Machine-learning estimates, not calculations

crystal & theory & remark & work of separation [J/m2] \\
\hline
Pnnm CrB4(101) on I41/amd BaCu2O2(001) & ML-estimated r2SCAN+rVV10 & this method failed a lab check: work of separation & 1.37 \\
Cr(100) [Im$\bar{3}$m] grown on Zr$_{3}$Si(100) [P4$_{2}$/n] & ML-estimated r2SCAN+rVV10 & - & 2.94 \\
LaRh(010) [Cmcm] grown on LuPd(110) [Pm$\bar{3}$m] & ML-estimated r2SCAN+rVV10 & - & 1.81 \\
Ti$_{3}$AlC$_{2}$(0001) [P6$_{3}$/mmc] grown on RuGa$_{2}$(001) [Fddd] & ML-estimated r2SCAN+rVV10 & this method failed a lab check: work of separation & 4.4 \\
Fddd TiGe2(111) on Fm-3m Ni(111) & ML-estimated r2SCAN+rVV10 & - & 3.02 \\
Fe(110) [Im$\bar{3}$m] grown on LuMg(111) [Pm$\bar{3}$m] & ML-estimated r2SCAN+rVV10 & - & 3.06 \\
Hf$_{5}$Ge$_{3}$(0001) [P6$_{3}$/mcm] grown on RuAl$_{2}$(001) [Fddd] & ML-estimated r2SCAN+rVV10 & this method failed a lab check: work of separation & 2.85 \\
Al(100) [Fm$\bar{3}$m] grown on LaCuO$_{2}$(01$\bar{1}$2) [R$\bar{3}$m] & ML-estimated r2SCAN+rVV10 & this method failed a lab check: work of separation & 1.2 \\
Ta$_{2}$GaC(0001) [P6$_{3}$/mmc] grown on Pt(110) [Fm$\bar{3}$m] & ML-estimated r2SCAN+rVV10 & - & 6.24 \\
MoO$_{2}$(101) [P4$_{2}$/mnm] grown on ScAl$_{3}$N$_{4}$(010) [Cm] [wurtzite (11-20)] & ML-estimated r2SCAN+rVV10 & this method failed a lab check: work of separation & 3.1 \\
Pbcn Mo2C(010) on Fddd RuAl2(001) & ML-estimated r2SCAN+rVV10 & this method failed a lab check: work of separation & 3.86 \\
Sn(100) on top of NaCl(110) & ML-estimated r2SCAN+rVV10 & this method failed a lab check: a work of adhesion's change between two substrates & 0.3 \\